Surrogate-model predictions

S on C's site next to S on C's site in 3C-SiC [F-43m] was studied in ML-predicted HSE06, where its binding energy E_b (S_C^+2 + S_C^+2 → (S_C–S_C)^+4, energy cost of separating the pair) equals -1.85 eV.

Within ML-predicted HSE06, an aluminum–sulfur defect pair (Al_Ga–S_As) in zinc-blende gallium monoarsenide is found to have a binding energy E_b (Fermi energy at the valence band edge, energy cost of separating the pair) of 0.07 eV.

Within surrogate HSE06, Re on Hf's site next to interstitial N in monoclinic HfO2 [P21/c] (remark: shallow levels aren't counted) is found to have a (+4/+2) CTL above the VBM of 1.53 eV.

Within surrogate HSE06, a strontium–zinc defect pair (Sr_Al–Zn_Al) in α-aluminum(III) oxide (remark: shallow levels aren't counted) is found to have a (−1/−2) CTL above the VBM of 1.99 eV.